Machine-learning estimates, not calculations

Task: estimate the ML-predicted r2SCAN+rVV10 result for a film of trigonal Ho2O2Se(01-11) on rhombohedral Bi2GeTe4(0001).
Answer: W_sep 0.29 J m-2

Q: What does ML-predicted r2SCAN+rVV10 give for a film of tetragonal Hf3Si2(110) on cubic Sc4C3(110) (remark: this method failed a lab check: work of separation)?
A: The W_sep is 3.53 J m-2.

Q: What does ML-predicted r2SCAN+rVV10 give for I4/mcm Ta2B(001) on Pm-3m BaSnO3(110) (remark: this method failed a lab check: work of separation)?
A: The W_sep is 3.67 J m-2.

Task: estimate the ML-predicted r2SCAN+rVV10 result for a film of cubic CoAl(100) on δ-Ni2Si(101).
Answer: W_sep 5.03 J m-2